Crystal & Space group & Case & Functional & Surface formation energy [J m⁻²] \\
\hline
La2MgCo5B2 & P4/mbm & (211) surface & ML-DFT (r2SCAN) & 1.4 \\
GdMg4Zn8 & I4/mmm & (100) surface & ML-DFT (r2SCAN) & 1.0 \\
SrCuTeF(112) & P4/nmm & - & ML-DFT (r2SCAN) & 0.5 \\
MnCu4Bi(21-30) & P6_3mc & - & ML-DFT (r2SCAN) & 1.1 \\